F substituting for O (F(O)) in tetragonal Ba8 Bi4 H2 O1 in I4/mmm (under the most favorable growth conditions for the defect) was studied in ML-r2SCAN with HSE06 band edges (remark: further charges may be stable), where its formation energy with Fermi level in mid gap equals -0.42 eV.
Within ML-r2SCAN with HSE06 band edges, Al substituting for Sn (Al(Sn)) in monoclinic Cu6 S8 Se4 Sn3 Zn3 in Cm (under the most favorable growth conditions for the defect) (remark: further charges may be stable) is found to have a formation energy with Fermi level in mid gap of 0.36 eV.
Within ML-r2SCAN+rVV10 with HSE06 band edges, interstitial O in Sr2OTe in P4/nmm (in the growth that favours it most) (remark: further charges may be stable) is found to have a formation energy with Fermi level in mid gap of 1.49 eV.
A Tm substitutional on Ag in Ag2GeSeS2 in #36 was studied in an ML model of the study of a defect (r2SCAN, against HSE06's band edges) (remark: further charges may be stable), where its defect's formation energy in mid-gap, under the growth that favours it equals 1.68 eV.